Machine-learning estimates, not calculations

Crystal; Functional; Remark; W_sep [J m⁻²]
P63/mmc PtSb(10-10) on P-4m2 InGaP2(001) [zincblende (100)]; ML-estimated r²SCAN+rVV10; this method failed a lab check: work of separation; 1.22
Nb2AlC(0001) [P63/mmc] on top of InGaP2(112) [P-4m2] [zincblende (110)]; ML-estimated r²SCAN+rVV10; this method failed a lab check: work of separation; 3.26
lanthanum scandate (010) covered by yttrium(0001); ML-estimated r²SCAN+rVV10; this method failed a lab check: a work of adhesion's change between two substrates; 2.31
P63/mmc V2GaC(10-10) on Im-3m Cr(110); ML-estimated r²SCAN+rVV10; -; 3.26
P63/mmc Ru(0001) on Pm-3m ThTe(111); ML-estimated r²SCAN+rVV10; -; 3.41
SrPd2(111) [Fd-3m] on top of molybdenum dioxide (010) [P21/c]; ML-estimated r²SCAN+rVV10; -; 2
beryllium sulfide (110) [F-43m] on top of aluminum titanate (010) [Cmcm]; ML-estimated r²SCAN+rVV10; -; 0.59
R-3m Y2C(0001) on P63/mmc Os(0001); ML-estimated r²SCAN+rVV10; -; 3.8
C2/m Ta2Te3(20-1) on P63/mcm Mn5Ge3(10-10); ML-estimated r²SCAN+rVV10; -; 0.7
zinc oxide (10−10) covered by gallium(010); ML-estimated r²SCAN+rVV10; this method failed a lab check: a work of adhesion's change between two substrates; 1.52
P6/mmm YB2(10-10) on P41212 Ti5Si4(100); ML-estimated r²SCAN+rVV10; -; 4.52
Pm-3m YbIn(111) on R-3m CaCN2(01-12); ML-estimated r²SCAN+rVV10; this method failed a lab check: work of separation; 0.65